Values estimated by a neural network for real and hypothetical materials (not first-principles results):

We ran ML-r²SCAN+U on the (010) surface of K4CuTeO6 (space group P-1) and found that its tensile surface stress averaged over directions is 0.42 N/m.
We ran ML-r2SCAN meta-GGA on the (010) surface of FeIn3Si2 (space group Pbcn) and found that its tensile surface stress averaged over directions is 0.79 N/m.
We ran ML-r2SCAN meta-GGA on the (0001) surface of Na2NiAl6Si4 (space group R-3m) and found that its tensile surface stress averaged over directions is 0.31 N/m.
We ran ML-r2SCAN meta-GGA on the (103) surface of CaZn2Ga2 (space group I4/mmm) and found that its tensile surface stress averaged over directions is 0.69 N/m.
We ran ML-r2SCAN meta-GGA on the (112) surface of LaCr2F8 (space group I422) and found that its tensile surface stress averaged over directions is 0.34 N/m.
When the (112) surface of AgAl3P2Te2 (space group P-4m2) is calculated with ML-r²SCAN+rVV10, the tensile surface stress averaged over directions is 0.85 N/m.
When the (10-12) surface of CaMg2Sb2 (space group P-3m1) is calculated with ML-r2SCAN meta-GGA, the tensile surface stress averaged over directions is 0.24 N/m.
We ran ML-r2SCAN meta-GGA on the (0001) surface of TiNb4S8 (space group P63/mmc) and found that its tensile surface stress averaged over directions is -0.32 N/m.
When the (001) surface of TiSe3 (space group P21/m) is calculated with ML-r²SCAN+rVV10, the tensile surface stress averaged over directions is 0.01 N/m.
We ran ML-r2SCAN meta-GGA on the (010) surface of Sr3MnB6Te12S (space group P21/c) and found that its tensile surface stress averaged over directions is 0.21 N/m.
When the (100) surface of Sr2Cu3O5 (space group Cmmm) is calculated with ML-r2SCAN meta-GGA, the tensile surface stress averaged over directions is 1.88 N/m.
When the (210) surface of Nb3Ge (space group P42/n) is calculated with ML-r2SCAN meta-GGA, the tensile surface stress averaged over directions is 1.70 N/m.